Estimates for ideal, clean interfaces

Q: What does ML-predicted r2SCAN+rVV10 give for trigonal CaCd2Sb2(0001) covered by rhombohedral RbYS2(0001)?
A: The work of separation is 0.2 J/m².

Q: What does ML-predicted r2SCAN+rVV10 give for cubic FeCo(110) covered by rhombohedral PdCoO2(01-12)?
A: The work of separation is 3 J/m².

Task: estimate the ML-predicted r2SCAN+rVV10 result for tetragonal Ba2Nb5O9(001) covered by tetragonal iron platinum (001).
Answer: work of separation 1.9 J/m²

Task: estimate the ML-predicted r2SCAN+rVV10 result for cubic trinickel silicide (100) covered by tetragonal Ti4O5(001).
Answer: work of separation 3.2 J/m²

Q: What does ML-predicted r2SCAN+rVV10 give for cubic sodium(110) covered by monoclinic CuAl(001)?
A: The work of separation is 1.4 J/m².

Task: estimate the ML-predicted r2SCAN+rVV10 result for Pnma Sr3GeO(100) on R-3c Ba3W2O9(01-12).
Answer: work of separation 0.8 J/m²

Task: estimate the ML-predicted r2SCAN+rVV10 result for tetragonal nickel fluoride (101) covered by orthorhombic palladium monogermanide (011) (remark: this method failed a lab check: work of separation).
Answer: work of separation 0.6 J/m²

Task: estimate the ML-predicted r2SCAN+rVV10 result for cubic TbHg(111) covered by rhombohedral Bi3Se4(0001).
Answer: work of separation 2.8 J/m²

Task: estimate the ML-predicted r2SCAN+rVV10 result for orthorhombic ZnO2H2(001) covered by orthorhombic magnesium silicon nitride (010).
Answer: work of separation 3.1 J/m²

Task: estimate the ML-predicted r2SCAN+rVV10 result for tetragonal zinc fluoride (100) covered by hexagonal Mo2GaC(10-12) (remark: this method failed a lab check: work of separation).
Answer: work of separation 1.2 J/m²

Q: What does ML-predicted r2SCAN+rVV10 give for tetragonal BaZrN2(001) covered by orthorhombic PdP2O6(010)?
A: The work of separation is 1.2 J/m².

Q: What does ML-predicted r2SCAN+rVV10 give for rhombohedral Ti5Al2C3(0001) covered by cubic yttrium dihydride (111)?
A: The work of separation is 2.3 J/m².

Q: What does ML-predicted r2SCAN+rVV10 give for Fm-3m Ag(110) on C2/m Pt3Si(10-1)?
A: The work of separation is 2.6 J/m².

Task: estimate the ML-predicted r2SCAN+rVV10 result for Fm-3m SnF3(100) on Pnnm RuAs2(101).
Answer: work of separation 0.6 J/m²

Q: What does ML-predicted r2SCAN+rVV10 give for monoclinic lutetium tantalate (11-1) covered by tetragonal tantalum tetratelluride (100) (remark: this method failed a lab check: work of separation)?
A: The work of separation is 0.4 J/m².

Q: What does ML-predicted r2SCAN+rVV10 give for orthorhombic gallium(111) covered by tetragonal indium(110)?
A: The work of separation is 1.2 J/m².